| formula | space group | functional | real dielectric function ε$_1$(633 nm) |
|---|---|---|---|
| Y2PtCu3 | P4/mmm | ML-r2SCAN | -4 |
| Hf$_3$Ti$_2$Ag$_5$Pt$_{30}$ | R$\bar{3}$m, no. 166 | ML-r2SCAN | -6 |
| TbSc$_3$Zn$_3$Cu$_5$Au$_3$ | P3m1, no. 156 | ML-r2SCAN | -6 |
| Zr4SnSi | P4/mcc | ML-r2SCAN | 2 |
| La$_2$CuMg$_5$ | Cmcm, no. 63 | ML-r2SCAN | -12 |
| Y3Se | Imma | ML-r²SCAN+rVV10 | 0 |
| Y$_4$Ni$_2$W$_5$ | P2/m, no. 10 | ML-r2SCAN | 0 |
| Sc$_2$Ti$_2$Fe$_9$Ir$_{16}$ | R3m, no. 160 | ML-r2SCAN | 2 |